Estimates, from a fitted model

compound | ML-estimated band-gap energy [electron volts]
Sr5Ti2N6 is 2.08
Ge0.22Sn0.78O2 (P42/mnm, No. 136) is 3.80
KEuP0.92As0.08Se4 is 1.89
KCaLaSI4 is 3.63
Rb2La4Pb4S2O17 is 3.59
Be3(SI)2 is 4.15
Zn2In2Se5 is 1.98
TlP2AsS6 (P21, No. 4) is 2.36
As2S2.98Se0.02 is 2.49
Zn3AsCl3 is 2.72
BaSiEuSe4 (Ama2, No. 40) is 2.27
LiVS3 is 1.04
Ga1.9In0.1HgSe4 is 1.91
Sr2SiTe2S2 (P21/m) is 2.16
BaIn2Te4 is 1.52
Ca2GeS4 is 2.96